Estimates for ideal, clean interfaces

Task: estimate the estimated r2SCAN+rVV10 result for P4/mmm CuAu(110) on R-3m CuInO2(01-12) (remark: this method failed a lab check: work of separation).
Answer: interface separation energy 1.4 J/m2

Task: estimate the estimated r2SCAN+rVV10 result for R-3m Ti5Al2C3(0001) on Fm-3m Al(110).
Answer: interface separation energy 3.52 J/m2

Task: estimate the estimated r2SCAN+rVV10 result for C40 NbGe2(10-11) on top of fcc Cu(110).
Answer: interface separation energy 2.91 J/m2

Q: What does estimated r2SCAN+rVV10 give for R-3m KErTe2(11-20) on P-3m1 Ge2Sb2Te5(0001)?
A: The interface separation energy is 0.32 J/m2.

Task: estimate the estimated r2SCAN+rVV10 result for cubic ScPt(110) on top of cubic ZrMo2(111).
Answer: interface separation energy 3.68 J/m2

Task: estimate the estimated r2SCAN+rVV10 result for tetragonal VNi3(112) on top of orthorhombic BaCu2Se2(001) (remark: this method failed a lab check: work of separation).
Answer: interface separation energy 2.7 J/m2

Q: What does estimated r2SCAN+rVV10 give for tetragonal CoPt(001) on top of tetragonal BaSrTi2O6(100) [perovskite (110)] (remark: this method failed a lab check: work of separation)?
A: The interface separation energy is 1.59 J/m2.

Q: What does estimated r2SCAN+rVV10 give for Fm-3m Co2FeGa(100) on Im-3m Ir3Ge7(100)?
A: The interface separation energy is 3.12 J/m2.

Task: estimate the estimated r2SCAN+rVV10 result for fcc Pt(100) on top of cubic BaMoO3(110).
Answer: interface separation energy 2.09 J/m2

Task: estimate the estimated r2SCAN+rVV10 result for α-MoGe2(100) on top of cubic antiperovskite Ca3PN(100) (remark: this method failed a lab check: work of separation).
Answer: interface separation energy 1.87 J/m2

Task: estimate the estimated r2SCAN+rVV10 result for orthorhombic RuB2(001) on top of α-MoGe2(001).
Answer: interface separation energy 3.96 J/m2

Q: What does estimated r2SCAN+rVV10 give for tetragonal Nb3Si2(110) on top of tetragonal TaTe4(100)?
A: The interface separation energy is 1.98 J/m2.